V₄CuS₈ (space group F4̄3m)
functional: ML-DFT-r2SCAN
plasma frequency: 1.42 eV

Zr₁₂Te₂Ir₂Ru₅ (space group Cc)
functional: ML-DFT-r2SCAN
plasma frequency: 1.61 eV

Ba8Sr8CoPt4Rh (space group C2/m)
functional: ML-r²SCAN+rVV10
plasma frequency: 1.69 eV

Ba₄AgBi₂P₂Pd₃ (space group P2₁/m)
functional: ML-r²SCAN+rVV10
plasma frequency: 2.59 eV

Fe₆TaSc (space group Amm2)
functional: ML-DFT-r2SCAN
plasma frequency: 3.23 eV

AlCo₈Zr₃ (space group P3m1)
functional: ML-DFT-r2SCAN
plasma frequency: 2.28 eV

Rh₂ScYb (space group Pm3̄m)
functional: ML-DFT-r2SCAN
plasma frequency: 4.18 eV

IrMnLiSrN₃ (space group C2/m)
functional: ML-DFT-r2SCAN
plasma frequency: 1.90 eV

ZrLa₈N₇ (space group Fm3̄m)
functional: ML-DFT-r2SCAN
plasma frequency: 3.77 eV

Ru₂MnZr (space group P4/mmm)
functional: ML-DFT-r2SCAN
plasma frequency: 4.78 eV

InNi₉Nb₂ (space group P4/mmm)
functional: ML-DFT-r2SCAN
plasma frequency: 2.30 eV

Au₄Y₃Ge₂ (space group R3m)
functional: ML-DFT-r2SCAN
plasma frequency: 2.87 eV